Surrogate-model predictions

With ML-estimated r²SCAN, we obtain for interstitial niobium diffusion in ordered zinc blende InGaAs2 (1+ charge state) a migration barrier of 0.98 eV.
Calculations on B on Ga's site next to interstitial Cr in β-Ga2O3 (space group C2/m) with ML-predicted HSE06 yield an association energy (> 0 is attractive) for neutral pair from neutral constituents of 0.77 eV.
Calculations on B_Hf-Mn_i in monoclinic HfO2 (space group P21/c) with surrogate HSE06 yield an association energy (> 0 is attractive) for (B_Hf–Mn_i)′ formed from B_Hf′ + Mn_i^{×} of 1.63 eV.
Calculations on Mg_Al-Na_i in alpha-Al2O3 (space group R-3c) with ML-predicted HSE06 yield an association energy (> 0 is attractive) for EF at midgap of 0.6 eV.
Calculations on As on Si's site next to interstitial Li in 4H-SiC (space group P63mc) with estimated HSE06 yield an association energy (> 0 is attractive) for (As_Si–Li_i)^{••} formed from As_Si^{•} + Li_i^{•} of -0.39 eV.
With ML-estimated HSE06, we obtain for a complex of an oxygen vacancy and an interstitial vanadium atom in cubic In2O3 an association energy (> 0 is attractive) for EF at the CBM of 0.7 eV.
With surrogate HSE06, we obtain for As_O-B_Zr in monoclinic ZrO2 (remark: shallow levels aren't counted) a charge-state transition level (4+/2+) referenced to the VBM of 2.17 eV.
With ML-HSE06, we obtain for Sc_Hf-Si_Zr in HfZrO4 (space group Pc) (an ordered alloy) an association energy (> 0 is attractive) for neutral pair from neutral constituents of 0.62 eV.
Calculations on Ca_Al-Mn_Al in wurtzite AlN (space group P63mc) with ML-HSE06 (remark: shallow levels aren't counted) yield a charge-state transition level (2+/1+) under the CBM of 5.5 eV.
Calculations on Ta migration by the vacancy mechanism in BAs (space group F-43m) (zinc-blende, on B's site, paired with a vacancy of B, charge 0) with estimated r²SCAN yield a migration barrier of 3.87 eV.
With ML-HSE06, we obtain for In on Si's site next to interstitial Co in HfSiO4 (space group I41/amd) an association energy (> 0 is attractive) for (In_Si–Co_i)^{×} formed from In_Si′ + Co_i^{•} of 0.76 eV.
With ML-HSE06, we obtain for Hf_Ge-Mg_Ge in argutite (GeO2) an association energy (> 0 is attractive) for (Hf_Ge–Mg_Ge)′′ formed from Hf_Ge^{×} + Mg_Ge′′ of 0.16 eV.
Calculations on Fe on B's site next to O on N's site in BN (space group F-43m) with ML-HSE06 (remark: shallow levels aren't counted) yield a charge-state transition level (0/2-) referenced to the VBM of 5.39 eV.
With ML-HSE06, we obtain for Cd_Ga-K_Ga in hexagonal GaN an association energy (> 0 is attractive) for (Cd_Ga–K_Ga)^{×} formed from Cd_Ga^{×} + K_Ga^{×} of 0.75 eV.
Calculations on Sn on Si's site next to Y on Si's site in alpha-quartz SiO2 (space group P3221) with estimated HSE06 yield an association energy (> 0 is attractive) for (Sn_Si–Y_Si)^{•} formed from Sn_Si^{×} + Y_Si^{•} of 0.48 eV.
Calculations on Sb_Al-Ni_i in zinc blende AlAs (space group F-43m) with estimated HSE06 yield an association energy (> 0 is attractive) for (Sb_Al–Ni_i)^{×} formed from Sb_Al^{×} + Ni_i^{×} of 0.35 eV.
Calculations on As_Ge-O_i in zinc blende SiGe (an ordered alloy) with ML-estimated HSE06 (remark: shallow levels aren't counted) yield a charge-state transition level (1+/1-) referenced to the VBM of 1.09 eV.
With estimated r²SCAN, we obtain for interstitial helium diffusion in β-Si3N4 (2+ charge state) a migration barrier of 0.32 eV.
Calculations on Ag_Zn-I_O in wurtzite ZnO (space group P63mc) with estimated HSE06 (remark: shallow levels aren't counted) yield a charge-state transition level (1+/0) referenced to the VBM of 0.98 eV.
Calculations on Ba_Zn-W_Ga in InGaZnO4 (space group P2/m) (an ordered alloy) with ML-estimated HSE06 (remark: shallow levels aren't counted) yield a charge-state transition level (2+/1+) referenced to the VBM of 2.58 eV.
With surrogate HSE06, we obtain for Ga_O-Nb_Be in bromellite (BeO) an association energy (> 0 is attractive) for neutral pair from neutral constituents of 5.88 eV.
Calculations on Mg_Sc-Sb_Sc in bixbyite Sc2O3 with ML-predicted HSE06 (remark: shallow levels aren't counted) yield a charge-state transition level (2+/1+) referenced to the VBM of 0.27 eV.
Calculations on a complex of tin on a lattice site and vanadium on a lattice site in C (space group Fd-3m) with ML-HSE06 (remark: shallow levels aren't counted) yield a charge-state transition level (2+/1+) referenced to the VBM of 0.21 eV.
With surrogate HSE06, we obtain for Ag_Mg-Li_Mg in MgO (space group Fm-3m) an association energy (> 0 is attractive) for neutral pair from neutral constituents of 0.97 eV.
With ML-estimated HSE06, we obtain for Cl_S-F_S in 2H-MoS2 (space group P63/mmc) (remark: shallow levels aren't counted) a charge-state transition level (0/1-) under the CBM of 0.05 eV.
With ML-predicted HSE06, we obtain for Ga on La's site next to Si on La's site in hexagonal La2O3 (space group P-3m1) an association energy (> 0 is attractive) for neutral pair from neutral constituents of 0.44 eV.
Calculations on C_Si-Mn_i in diamond cubic Si with ML-predicted HSE06 yield an association energy (> 0 is attractive) for EF at the CBM of 0.19 eV.
Calculations on Si_Y-Li_i in bixbyite Y2O3 with surrogate HSE06 yield an association energy (> 0 is attractive) for EF at midgap of 0.42 eV.
Calculations on Cu_Si-Ge_Si in zircon-type ZrSiO4 with ML-predicted HSE06 (remark: shallow levels aren't counted) yield a charge-state transition level (1+/0) under the CBM of 6 eV.
Calculations on V_Ti-mediated Zn_Ti diffusion in anatase TiO2 (6- charge state) with surrogate HSE06 yield a migration barrier of 2.08 eV.
Calculations on Li_Ca-Nb_Ca in cubic CaF2 with ML-estimated HSE06 yield an association energy (> 0 is attractive) for (Li_Ca–Nb_Ca)′′ formed from Li_Ca′ + Nb_Ca′ of -0.14 eV.